{"formula": "orthorhombic PtZn2 (012)", "sg": "Pnma", "xc": "ML-r²SCAN", "work function [eV]": 4.59}
{"formula": "trigonal Nb7N9 (01-11)", "sg": "P321", "xc": "ML-r²SCAN", "work function [eV]": 3.76}
{"formula": "tetragonal AgAl2Te4 (201)", "sg": "P-42m", "xc": "ML-r²SCAN+rVV10", "work function [eV]": 5.26}
{"formula": "trigonal YTh2N3 (11-21)", "sg": "P-3m1", "xc": "ML-r²SCAN", "work function [eV]": 2.37}
{"formula": "tetragonal BaAu3In4 (113)", "sg": "P4/mmm", "xc": "ML-r²SCAN", "work function [eV]": 3.69}
{"formula": "Cu3AuIn", "sg": "Imma", "case": "(100) surface", "xc": "ML-r²SCAN", "work function [eV]": 4.54}
{"formula": "orthorhombic CaPd2Hf2 (001)", "sg": "Pnma", "xc": "ML-r²SCAN", "work function [eV]": 3.05}
{"formula": "Hg2Rh7S10", "sg": "R-3m", "case": "(0001) surface", "xc": "ML-r²SCAN", "work function [eV]": 5.10}
{"formula": "orthorhombic Nb2NiSi2 (121)", "sg": "Immm", "xc": "ML-r²SCAN", "work function [eV]": 4.48}
{"formula": "CoAu3", "sg": "P63/mmc", "case": "(11-20) surface", "xc": "ML-r²SCAN+rVV10", "work function [eV]": 5.02}
{"formula": "hexagonal Nd3N2Cl (10-11)", "sg": "P6_3/mmc", "xc": "ML-r²SCAN", "work function [eV]": 2.61}
{"formula": "Hf4AuAl3", "sg": "Pmm2", "case": "(013) surface", "xc": "ML-r²SCAN", "work function [eV]": 4.23}